Compound  Space group  System  Theory  Remark  Result
C20H22Cl2CuN2O2  P-1  -  ML-r2SCAN+rVV10 shifted to the HSE06 gap  -  estimated E_onset − E_g 0.305 eV
intermetallic TiTa6Rh  Amm2  -  ML-r2SCAN meta-GGA  -  RMS Fermi velocity 4.36 ×10⁵ m/s
C12H9N3O2S  P-1  -  ML-r2SCAN+rVV10  -  electron effective mass for density of states calculations 7.1 m_0
strontium magnesium sulfide Sr2Mg3S5  Cmc21  at 300 K  ML-r2SCAN meta-GGA  -  median relaxation time of heat-carrying phonons 5.0 ps
CaSnP2  P-421m  -  ML-r2SCAN meta-GGA  -  estimated derivative of the band gap with respect to ln V -1.13 eV
intermetallic Zn4AuAl  P4/mmm  -  ML-r2SCAN meta-GGA  -  imaginary part of the dielectric constant due to interband transitions at 5 eV 2.49
palladium gallium sulfide PdGa2S4  I-4  (100) slab  ML-r2SCAN meta-GGA  -  estimated surface gap 0.45 eV
potassium sodium magnesium silicide K3NaMg2Si2  Pm  -  ML-r2SCAN shifted to the HSE06 gap  -  estimated E_onset − E_g 0.406 eV
magnesium indium tungsten oxide MgInW2O8  C2/c  -  ML-r2SCAN meta-GGA  -  E_b (hole polaron) 229 meV
Zr4Os8Si3B  Pm-3m  -  ML-r2SCAN meta-GGA  -  atomisation energy per atom 7.32 eV per atom
MgAl2TeSe3  R3m  -  ML-HSE06 hybrid DFT  -  estimated smallest direct gap 1.75 eV
MgSi(BO3)2  P-1  -  ML-r2SCAN+U and HSE06  -  refraction index 1.69
tin cobalt manganese fluoride SnCoMnF6  P312  at 300 K  ML-r2SCAN+U  -  lattice thermal conductivity along the c axis 1.24 W/m·K
hexagonal titanium(0001) on monoclinic scandium tantalate (010)  -  -  ML-r2SCAN+rVV10 with HSE06 band edges  this method failed a lab check  hole injection barrier 4.89 eV
Cd3SbBr3  P21/m  -  ML-r2SCAN+rVV10  -  formation energy with SOC -0.64 eV per atom
As28H20CoN8O12  C2  -  ML-r2SCAN+rVV10  -  saturation magnetization 0.030 T
Mg2MoH6N2F10  P21/c  -  ML-r2SCAN+rVV10  -  bulk modulus −V(∂P/∂V) 38 GPa
SrLi6Sc4V6O20  P-1  at 300 K  ML-r2SCAN+U  -  isochoric heat capacity per unit volume 3.06 MJ/(m³ K)
HfGaGe  Pnma  -  ML-r2SCAN meta-GGA  -  DOS at the Fermi level 0.375 per eV per atom
FeO2  Pmmn  -  ML-r2SCAN meta-GGA  -  imaginary part of the dielectric constant due to interband transitions at 0.75 eV 8.4
Bi4CrS7  C2/m  -  ML-r2SCAN+rVV10  -  B/G ratio 1.83
cubic dirhodium phosphide (110) on a cubic scandium antimonide (100) substrate  -  -  ML-r2SCAN+rVV10  -  contact potential difference Φ(Rh2P) − Φ(ScSb) 0.64 eV
intermetallic BaAu4Al7  P-3m1  -  ML-r2SCAN meta-GGA  probably metallic, and in good metals electrons carry most of the heat  minimum lattice thermal conductivity 0.672 W/m·K
ThSnF6  R-3m  -  ML-r2SCAN shifted to the HSE06 gap with spin–orbit coupling  -  refractive index along the c axis at 589 nm 1.70